Estimates from a network trained on simulations for materials that may not exist (not calculations):

## Pt<sub>5</sub>Ga<sub>3</sub>/InAs (001) stack
ML-r2SCAN with HSE06 band edges results
remark: this method failed a lab check
electron barrier: -0.31 eV

## SrSn (010) on a MgNb<sub>2</sub>O<sub>6</sub> (010) substrate
ML-r2SCAN+rVV10 with HSE06 band edges results
remark: this method failed a lab check
electron barrier: 0.55 eV

## glassy yttrium silicon oxide (Si/(Y+Si) = 0.31)
an ML model of a learned potential results
density: 4.44 g/cm³

## a-Ta<sub>2</sub>O<sub>5</sub>/Si<sub>3</sub>Ge stack
ML-r2SCAN with hybrid band edges results
remark: a learned potential made the glass; this method failed a lab check
electron barrier: 0.79 eV

## CaCd3Se4 (P-43m)
ML-r2SCAN+rVV10 results
hole mass: 1.21 m_e

## glassy SiBWON (35.4 at.% Si, 2 at.% B, 2 at.% W, 22.4 at.% O and 38.2 at.% N)
ML-r²SCAN results
remark: a learned potential made the glass
static dielectric constant: 7.25

## CePt<sub>5</sub>Sb (R-3), (0001) surface plane
ML-GGA-PBEsol results
work function: 4.51 eV

## TiN (100)–1L SnSe interface
ML-r2SCAN+rVV10 with HSE06 band edges results
remark: this method failed a lab check
electron barrier: 0.09 eV

## a-SiO<sub>2</sub>/a-HfO<sub>2</sub> (oxide layer: 75% U + 25% Dy)
ML-r²SCAN results
remark: a learned potential made the glass; this method failed a lab check; the HfO2 is largely crystalline
threshold shift: -0.186 V

## CaO<sub>3</sub> (P-42<sub>1</sub>m), at 300 K
ML-r2SCAN+rVV10 results
isotopically pure lattice thermal conductivity: 3.6 W/(m K)

## AlN<sub>12</sub>Sr<sub>2</sub>Ta<sub>5</sub> (P2<sub>1</sub>/c)
ML-r²SCAN results
electronic permittivity by r2SCAN: 7.49

## niobium oxynitride (I4<sub>1</sub>md)
ML-r²SCAN results
electron effective mass: 0.52 electron masses

## Bi12TiO20 (I23), Ga on Ti's site, in the growth that favours it most
ML-r2SCAN with HSE06 band edges results
remark: further charges may be stable
formation energy with Fermi level in mid gap: -0.06 eV

## Po<sub>5</sub>Sc<sub>6</sub>Si (C2/m), (001) surface plane
ML-r²SCAN results
work function: 3.77 eV

## Al<sub>15</sub>B<sub>4</sub>Cd<sub>10</sub>NdO<sub>40</sub> (P-1)
ML-r²SCAN results
formation energy: -2.63 eV per atom

## Ca<sub>4</sub>H<sub>10</sub>Pu (R-3m)
ML-r²SCAN results
formation energy: -0.63 eV per atom

## AsCGe<sub>4</sub>In<sub>2</sub> (P-3m1), neutral As vacancy (VAs), As-rich
ML-r²SCAN results
formation energy: 2.19 eV

## glassy lanthanum scandium silicon oxide (Sc/(La+Sc+Si) = 0.26, Si/(La+Sc+Si) = 0.16)
ML-r²SCAN results
remark: a learned potential made the glass
predicted gap with tail states: 4.12 eV

## CoSi<sub>2</sub> (111)–1L WS<sub>2</sub> interface
ML-r2SCAN+rVV10 results
unrelaxed work of separation: 0.36 J/m²

## Li2(OH)I (Pnma), Ho on Li's site
ML-DD-RSH-CAM results
remark: further charges may be stable; 4f levels left out
transition level above valence band (0/-1): 6.39 eV

## rubidium cobalt trichloride (P6<sub>3</sub>/mmc)
ML-r2SCAN+U+rVV10 results
electron effective mass: 30 electron masses

## CaEu2Zn (P4/mmm), (101) surface
ML-RPBE results
adsorption energy of CH3 by RPBE: 0.41 eV

## Ni (111) on top of Ca<sub>3</sub>Ti<sub>2</sub>O<sub>7</sub> (100)
ML-r2SCAN+rVV10 results
remark: this method failed a lab check
work of separation: 1.21 J/m²

## Fm-3m KCl(100) on I4/mmm WSi2(001)
ML-r2SCAN+rVV10 results
remark: this method failed a lab check
work of separation: 0.31 J/m²